Estimates, from a fitted model

# ML-estimated compression modulus [GPa]
Cu(BrO3)2 23.2
SrBrCl (P4/nmm, #129) 35.1
Y3Si 57
YNdO3 149
S0.4O0.6 9.5
CrVGe 147
V0.99W0.01O2 202
VOI 33.3
P4/nmm SmFe0.19Ru0.81AsO0.85F0.15 122
Ca2OF 85
AlZn2P5Ge2 81
PbB2F8 32.7
KRb2Y6CuF23 61
Ni2.7968Co0.2432Al0.88Ta0.08 184
Re2O 340
NiCrFeAl 166
BiS3 29.2
H2O2Sr 31.8
Ga2PbO5 157
CsCa3F7 52
BeAs2 71
YGa2Se3 35.4
Sr2ErTeO6 143
Ca0.97Mn0.03O2H2 33.0
K(OsSb3)4 100
CeTeCl 57
Ce1.9La0.1C2.949 (I-43d, #220) 105
Cr3Ge7 109
ReRu2 335
Sr2SeO4 59
LaH (lanthanum monohydride) 51
HgFe2Se4 33.7